Surrogate-model predictions

Within surrogate HSE06, Zr on Hf's site next to interstitial H in monoclinic HfO2 is found to have a charge-neutral pair binding energy of 0.21 eV. An interstitial K atom and the S_O substitutional defect side by side in bixbyite In2O3 [Ia-3] was studied in ML-estimated HSE06, where its binding energy at E_F = the host's own trapped hole's level equals -2.31 eV. Ta on Al's site next to interstitial Cl in wurtzite AlN was studied in estimated HSE06, where its fixed-charge binding energy (q = +1) equals 1.95 eV. Within surrogate HSE06, the 1NN complex of the Mg-on-Ge substitution with a single Na atom replacing Ge in tetragonal GeO2 is found to have a binding energy (positive if they attract) (Mg_Ge(-1) + Na_Ge(-1) → Mg_Ge–Na_Ge(-2)) of 0.98 eV. As on Ga's site next to Cd on Ga's site in beta-Ga2O3 [C2/m] was studied in estimated HSE06, where its binding energy when E_F lies at the host's own trapped hole's level equals 0.07 eV. Silver replacing a gallium atom paired with nitrogen at a gallium site in wurtzite GaN was studied in ML-HSE06, where its energy gain upon Ag_Ga(0) + N_Ga(+2) → Ag_Ga–N_Ga(+2) equals 1.17 eV. One Be atom in an interstitial position in the first coordination shell of F at a site normally held by C in 4H-SiC was studied in ML-HSE06, where its binding energy (positive if they attract) (F_C(0) + Be_i(0) → F_C–Be_i(0)) equals 2.18 eV. Within ML-HSE06, the first-neighbour pair formed by the Si monovacancy and substitutional W on the Hf site in hafnon, HfSiO4 is found to have a binding energy of the complex formed via W_Hf(-1) + v_Si(-4) → W_Hf–v_Si(-5) of -0.95 eV. A germanium atom occupying a carbon site next to a Co_i interstitial in diamond (C) was studied in ML-predicted HSE06, where its binding energy associated with Ge_C(0) + Co_i(-1) → Ge_C–Co_i(-1) equals 0.69 eV. Within surrogate HSE06, the V_O-Li_i complex in corundum (Al2O3) is found to have a stabilization energy of the pair in v_O(0) + Li_i(-1) → v_O–Li_i(-1) of 2.55 eV. N on S's site next to Sc on W's site in 2H-WS2 [P63/mmc] was studied in ML-estimated HSE06, where its reaction energy gain for N_S(-1) + Sc_W(-2) → N_S–Sc_W(-3) equals -0.83 eV. Within surrogate HSE06, the Ca_Si-Cu_i complex in sinoite (Si2N2O) is found to have a binding energy (positive if they attract) (Ca_Si(-1) + Cu_i(+1) → Ca_Si–Cu_i(0)) of 2.14 eV. A nearest-neighbor pair of a Mo_Zn substitution and Ge replacing a Zn atom in wurtzite ZnO was studied in ML-predicted HSE06, where its binding energy (positive if they attract) (Fermi level at mid-gap) equals -1.45 eV. Ca substituting for In adjacent to Sn on the Ga sublattice in CuAu-type InGaAs2 (an ordered alloy) was studied in ML-HSE06, where its equilibrium binding energy at mid-gap equals 0.23 eV. A chromium interstitial next to interstitial nickel in ceria (CeO2) was studied in ML-predicted HSE06, where its defect-pair binding energy for Cr_i(0) + Ni_i(0) → Cr_i–Ni_i(0) equals 0.66 eV. The Ni_i defect paired with a vacancy left by a missing Zr atom at nearest-neighbour distance in monoclinic ZrO2 was studied in ML-estimated HSE06, where its charge-neutral pair binding energy equals 5 eV. Al replacing a Hf atom next to a Hf vacancy in Hf0.5Zr0.5O2 in hafnia's polar orthorhombic form, with Hf and Zr in alternate (001) planes was studied in surrogate HSE06, where its binding energy associated with Al_Hf(0) + v_Hf(0) → Al_Hf–v_Hf(0) equals 1.15 eV. A complex of Sn on the Si site and interstitial Mn in diamond cubic Si [Fd-3m] was studied in surrogate HSE06, where its binding energy of the complex formed via Sn_Si(0) + Mn_i(+2) → Sn_Si–Mn_i(+2) equals 0.1 eV. Yttrium replacing a silicon atom beside sodium replacing a silicon atom in ZrSiO4 [I41/amd] was studied in ML-estimated HSE06, where its stabilization energy of the pair in Na_Si(+1) + Y_Si(-1) → Na_Si–Y_Si(0) equals 1.06 eV. The Mg_Ga-Mn_i pair in InGaZnO4 [P2/m] (an ordered alloy) was studied in surrogate HSE06, where its binding energy (positive if they attract) (Mg_Ga(-1) + Mn_i(+3) → Mg_Ga–Mn_i(+2)) equals 1.59 eV. Within ML-HSE06, a complex of substitutional In on the Ga sublattice and substitutional Sn on the Ga sublattice in zinc-blende GaAs is found to have a binding energy (positive if they attract) (In_Ga(0) + Sn_Ga(+1) → In_Ga–Sn_Ga(+1)) of -0.02 eV. Within ML-predicted HSE06, S on Ge's site next to interstitial Cl in diamond-cubic Ge is found to have a binding energy (positive if they attract) (S_Ge(0) + Cl_i(0) → S_Ge–Cl_i(0)) of 1.64 eV. Within ML-estimated HSE06, a nearest-neighbor pair of Zr substituting for Mo and P substituting for S in bulk 2H-MoS2 is found to have a binding energy associated with P_S(-1) + Zr_Mo(-2) + 2 h⁺ → P_S–Zr_Mo(-1) of 0.06 eV. The first-neighbour pair formed by one F atom in place of a host O atom and the C-on-O substitution in anatase TiO2 was studied in surrogate HSE06, where its binding energy (positive if they attract) (C_O(+1) + F_O(+1) → C_O–F_O(+2)) equals 0.08 eV.